Output of a DFT surrogate for real and hypothetical materials (not calculations).

Calculations on Ag2ZnSnPo4 (No. 82) with ML-r²SCAN+rVV10 yield an estimated band-gap energy of 0.00 eV. With ML-r²SCAN+rVV10, we obtain for W2IrPt (No. 25) an estimated band-gap energy of 0.00 eV.